CoMgSnF6 (P312) was studied in ML-r2SCAN+U and HSE06, where its optical dielectric constant equals 2.52.
C26H20N6 (P-1) was studied in ML-DFT-r2SCAN, where its optical dielectric constant equals 3.28.
Within ML-DFT-r2SCAN, B2TeS2 (P-1) is found to have a high-frequency dielectric constant ε∞ (r2SCAN) of 6.19.
KAsF6 (Fm-3m) was studied in ML-DFT-HSE06, where its optical dielectric constant equals 1.86.
Within ML-DFT-HSE06, BaMnSn2Te2O12 (P-1) is found to have an optical dielectric constant of 3.42.
RbNaGeF6 (P312) was studied in ML-DFT-HSE06, where its optical dielectric constant equals 1.86.
Sb2P3Te9 (P21/c) was studied in ML-DFT-r2SCAN, where its high-frequency dielectric constant ε∞ (r2SCAN) equals 14.4.
Zn2Sc2O5 (R3m) was studied in ML-DFT-HSE06, where its optical dielectric constant equals 3.78.